# A fitted model's guesses for possibly hypothetical materials

Calculations on MgAgInGa (R3m, no. 160) with ML-r²SCAN yield a Pugh's ratio B/G of 2.7. With ML-HSE06+SOC, we obtain for the GaSb₀.₈₇₅As₀.₁₂₅/AlP₀.₁₂₅As₀.₈₇₅ interface, strained to AlAs₀.₇₅P₀.₂₅ (001) a predicted band gap Eg of the second layer of 2.0 eV. With ML-r²SCAN, we obtain for YBiSn₂O₇ (Imma, no. 74) a predicted direct band gap of 3.4 eV. With ML-r²SCAN, we obtain for TaTiMn₂Cu₂Rh₂ (P1̄, no. 2) a maximum Drude plasma frequency of 2.7 eV. Calculations on Ge(SO4)2 (C2/m) with ML-r²SCAN shifted to the HSE06 gap yield a refractive index at 589 nm for light polarized along c of 1.7. With ML-r²SCAN+rVV10 shifted to the HSE06 gap, we obtain for BaCaMnS3 (Cmcm) a Vd of 16. Calculations on Ni7CuSi16 (Fm-3m) with ML-r²SCAN yield a B of 169 GPa. Calculations on Au₃Pt (I4/mmm, no. 139) with ML-r²SCAN yield an interband ε2 at 5 eV of 5.3. With ML-r²SCAN+rVV10 shifted to the HSE06 gap, we obtain for C₄H₈RbFN₈ (P1̄, no. 2) a Vd of 45. With ML-r²SCAN+rVV10, we obtain for Be₂I₃H (Cm, no. 8) a hole density-of-states effective mass of 2.9 m_e. Calculations on ordered Sr₀.₂₅Ca₀.₇₅RuO₃ (Im3̄, no. 204) with ML-r²SCAN yield a Weiss temperature of 513 K. Calculations on Tl₂Zn(CO₃)₂ (R3̄, no. 148) with ML-r²SCAN+SOC yield a CB spin-splitting coefficient α of 0.000 eV Å. Calculations on Ti₂Ni₄P₃ (Pnma, no. 62) with ML-r²SCAN+rVV10 yield a spin-orbit-corrected cohesive energy E_coh of 5.4 eV/atom. Calculations on RhPdAuSn (Pmmm) with ML-r²SCAN yield a volume-normalised absorption cross-section of a small spherical particle in water over 700–1350 nm of 3.7 μm²/μm³. Calculations on LaMgTiN₃ (Imm2, no. 44) with ML-r²SCAN yield a maximum ωLO(Γ) of 776 cm-1. Calculations on NiInAlO₄ (Imma, no. 74) with ML-r²SCAN+U shifted to the HSE06 gap yield a Vd of 37. With ML-HSE, we obtain for ordered Mg₀.₅Cd₀.₅Se₀.₅S₀.₅ (R3m, no. 160) a predicted band gap including spin-orbit coupling of 2.1 eV. With ML-r²SCAN, we obtain for the (100) surface of Ta2O5 (C2/c) an energy of occupied surface states above the valence band maximum of 0.8 eV. With ML-r²SCAN+SOC, we obtain for Rb3BaH7 (Cmcm) a SOC-induced conduction-band spin splitting of 0 meV. Calculations on Ca₈Pd₂Sn (Imm2, no. 44) with ML-r²SCAN yield an interband ε2 at 0.5 eV of 54. Calculations on Sr₁₆Mn₈O₂₉ (P1, no. 1) with ML-r²SCAN+U yield a Young modulus of 156 GPa. Calculations on tetragonal PbTiO₃(100) with a B(101̄1) overlayer with ML-r²SCAN+rVV10 yield a dipole potential step across the interface of 1.5 eV. Calculations on CoFeTa (P4/nmm, no. 129) with ML-r²SCAN yield a real part of the dielectric function at 633 nm of 7. Calculations on Gd₁₃In₃Te₃Ru₄O₄₂ (P312, no. 149) with ML-r²SCAN yield a largest thickness-shear coupling k² of 2 %.